compound  symmetry  system  method  remark  result
P2Se7  P2_1/c, #14  (100) slab, from the bulk band edges  ML-r2SCAN+rVV10  -  ionization energy 5.89 eV
Fe  Fm-3m, #225  V_Fe^{0}, Fe-rich  ML-r²SCAN  -  formation energy 1.82 eV
largely disordered Hf3Rh/amorphous ZrO2 stack, interfacial oxygen 4.5 nm⁻²  -  -  ML-r²SCAN  a learned potential made the glass  unrelaxed work of separation 4.35 J/m²
Rb3PaTe4  P1, #1  -  ML-HSE  -  estimated band gap 1.64 eV